Estimates, from a fitted model

Columns: ML-estimated Poisson's ratio ν; ML-estimated bulk modulus K [GPa]; ML-estimated formation energy [eV/at.]; ML-estimated highest phonon frequency [cm⁻¹]; ML-estimated atomic volume [Å³]
B2GeMo5: 0.28 272 -0.36 554 12.71
Mg3Tl0.597Bi0.398Sb0.995Te0.01: 0.29 42.5 -0.36 258 26.1
Nd2EuCoO5: 0.30 129 -3.1 594 13.76
Rh4Se3: 0.33 141 -0.34 265 16.67
Gd2BaLa2O7 (I4/mmm): 0.29 112 -3.6 623 16.44
Ag2AuNi3: 0.35 150 0.07 243 13.95
Ti5Ga0.71Ge2.29 (P6_3/mcm): 0.25 128 -0.65 378 16.27
Ba0.42Ni4Sb6.8Sn5.2: 0.27 85 -0.26 214 22.7